# Neural-network predictions for known or invented materials (not calculations)

| crystal | space group | functional | imaginary part of the interband dielectric function at 0.75 eV |
|---|---|---|---|
| Zr2PdCr4Ga3 | P-4m2 | ML-r2SCAN meta-GGA | 39.1 |